At the ML-DFT-r2SCAN level, the HfSiO4–Bi3In interface (remark: a learned potential made the glass) shows a unrelaxed work of separation of 0.22 J/m².
At the ML-r2SCAN with hybrid band edges level, amorphous Si0.7La0.3O1.35N0.34 on GaN (remark: a learned potential made the glass; this method failed a lab check) shows an electron barrier of 2.79 eV.
At the ML-r2SCAN+rVV10 with HSE06 band edges level, Te on the Na site (Te_{Na}) in NaErTe2 [R-3m] (remark: further charges may be stable; 4f levels left out) shows a transition level above valence band (0/-1) of 1.01 eV.
At the ML-DFT-r2SCAN level, largely disordered IrLu on amorphous ZrO2 with 2 O/nm² between them (remark: a learned potential made the glass; this method failed a lab check) shows an effective work function of 3.54 eV.
At the ML-DFT-HSE06 level, Ba6Sb2O11 [P1] shows an estimated band gap of 4.65 eV.
At the ML-r2SCAN+rVV10 level, a-(GeO2)0.485(In2O3)0.183(HfO2)0.331 (remark: a learned potential made the glass) shows a density of 6.53 g/cm³.
According to ML-r2SCAN, quasi-harmonic to first order, Nb2V10Mo2AsIr [P2/m] has a mean linear thermal expansion at 300 K by r2SCAN of 6.5 10⁻⁶/K.
At the ML-DFT-HSE06 level, Ba3Ac2MoO9 [Immm] shows an estimated band gap of 2.98 eV.
According to ML-HSE06 + SOC, GaSb/In0.625Al0.25Ga0.125P (substrate: InAs(001)) (remark: this method failed a lab check) has an electron barrier from the first layer into the second of -0.24 eV.
At the ML-DFT-HSE06 level, a-As32Te46Se22 (at.%) (remark: a learned potential made the glass) shows an estimated gap without tail states of 1.51 eV.
According to ML-r2SCAN+rVV10, a-Si58N29H13 (2.395 g/cc) (remark: a learned potential made the glass) has a formation energy of -0.40 eV/atom.
At the ML-r2SCAN+rVV10 level, La3N2 [R-3m] shows a formation energy of -1.28 eV/atom.
At the ML-HSEsol level, cubic BSb shows an electronic permittivity of 10.5.
According to ML-HSE06 + SOC, In0.1875Al0.75Ga0.0625As/InxGa1−xP (x = 0.6875) (substrate: Si0.75Ge0.25(001)) (remark: this method failed a lab check) has a hole barrier from the first layer into the second of 0.08 eV.
According to ML-DFT-r2SCAN, Zn4CuGa (110) [Pm-3m] has a work function of 4.37 eV.
At the ML-r2SCAN+rVV10 with HSE06 band edges level, Bi2Te3 monolayer on a Sn (101) electrode (remark: this method failed a lab check) shows an electron barrier of -0.65 eV.